# Predictions of a model fitted to DFT for materials that may not exist (not simulated directly)

Calculations on Ca(NaF4)3 (P63/m) with ML-DFT-r2SCAN (remark: without LO-TO splitting) yield a highest phonon wavenumber at q = 0 (without LO–TO splitting) of 637 cm-1. Calculations on Na3Ag3Y4O9 (sodium silver yttrium oxide) (Cm) with ML-DFT-HSE06 (remark: without LO-TO splitting) yield a highest phonon wavenumber at q = 0 (without LO–TO splitting) of 625 cm-1. Calculations on Rb2Ba2Y2Ni3S9 (C2/c) with ML-DFT-r2SCAN (remark: without LO-TO splitting) yield a highest phonon wavenumber at q = 0 (without LO–TO splitting) of 356 cm-1. Calculations on ZnCuO3 (zinc copper oxide) (R3c) with ML-r²SCANh (remark: without LO-TO splitting) yield a highest phonon wavenumber at q = 0 (without LO–TO splitting) of 680 cm-1. Calculations on K4Na2Al2TlSiF17 (P-1) with ML-DFT-r2SCAN (remark: without LO-TO splitting) yield a highest phonon wavenumber at q = 0 (without LO–TO splitting) of 732 cm-1. Calculations on La2Ga4O9 (lanthanum gallium oxide) (Pbam) with ML-r²SCAN+rVV10 (remark: without LO-TO splitting) yield a highest phonon wavenumber at q = 0 (without LO–TO splitting) of 838 cm-1. With ML-DFT-r2SCAN, we obtain for LaYGe2O7 (C2) (remark: without LO-TO splitting) a highest phonon wavenumber at q = 0 (without LO–TO splitting) of 840 cm-1. Calculations on CsZn(TiO3)F (C2) with ML-DFT-r2SCAN (remark: without LO-TO splitting) yield a highest phonon wavenumber at q = 0 (without LO–TO splitting) of 843 cm-1. Calculations on HgIn2Te3S (P1) with ML-r²SCAN+rVV10 (remark: without LO-TO splitting) yield a highest phonon wavenumber at q = 0 (without LO–TO splitting) of 287 cm-1. With ML-HSEsol, we obtain for In3GaP4 (indium gallium phosphide) (P-43m) (remark: without LO-TO splitting) a highest phonon wavenumber at q = 0 (without LO–TO splitting) of 352 cm-1. With ML-DFT-r2SCAN, we obtain for Zn2SeS (P3m1) (remark: without LO-TO splitting) a highest phonon wavenumber at q = 0 (without LO–TO splitting) of 308 cm-1. Calculations on Na3In2Sn2P3O12 (P-1) with ML-DFT-r2SCAN (remark: without LO-TO splitting) yield a highest phonon wavenumber at q = 0 (without LO–TO splitting) of 1138 cm-1. With ML-r²SCAN0, we obtain for Ca2GeO4 (Cmc21) (remark: without LO-TO splitting) a highest phonon wavenumber at q = 0 (without LO–TO splitting) of 769 cm-1. Calculations on Cs3Bi2Cl9 (cesium nonachlorodibismuthate) (P63/mmc) with ML-r²SCAN+U+rVV10 (remark: without LO-TO splitting) yield a highest phonon wavenumber at q = 0 (without LO–TO splitting) of 290 cm-1. With ML-DFT-r2SCAN, we obtain for CsAsP2O8 (P-3) (remark: without LO-TO splitting) a highest phonon wavenumber at q = 0 (without LO–TO splitting) of 1247 cm-1. With ML-DFT-r2SCAN, we obtain for Gd2YGaTeO5 (Cmm2) (remark: without LO-TO splitting) a highest phonon wavenumber at q = 0 (without LO–TO splitting) of 647 cm-1. Calculations on Ni3Pt (I4/mmm) with ML-DFT-r2SCAN (remark: without LO-TO splitting) yield a highest phonon wavenumber at q = 0 (without LO–TO splitting) of 254 cm-1. With ML-r²SCAN+U, we obtain for LaY(BO3)2 (R-3) (remark: without LO-TO splitting) a highest phonon wavenumber at q = 0 (without LO–TO splitting) of 1244 cm-1. With ML-r²SCAN+U, we obtain for Sr2GaTaO6 (strontium gallium tantalate) (P-1) (remark: without LO-TO splitting) a highest phonon wavenumber at q = 0 (without LO–TO splitting) of 861 cm-1. Calculations on Zr2GeO6 (P42/mnm) with ML-DFT-HSE06 (remark: without LO-TO splitting) yield a highest phonon wavenumber at q = 0 (without LO–TO splitting) of 806 cm-1. Calculations on intermetallic PdGa2 (I4/mcm) with ML-DFT-r2SCAN (remark: without LO-TO splitting) yield a highest phonon wavenumber at q = 0 (without LO–TO splitting) of 229 cm-1. Calculations on KO (potassium peroxide) (Pmmn) with ML-r²SCAN+U (remark: without LO-TO splitting) yield a highest phonon wavenumber at q = 0 (without LO–TO splitting) of 784 cm-1. With ML-DFT-r2SCAN, we obtain for BaCaGdSbO6 (R3) (remark: without LO-TO splitting) a highest phonon wavenumber at q = 0 (without LO–TO splitting) of 713 cm-1. With ML-r²SCAN+U, we obtain for Nb4OF11 (P1) (remark: without LO-TO splitting) a highest phonon wavenumber at q = 0 (without LO–TO splitting) of 720 cm-1.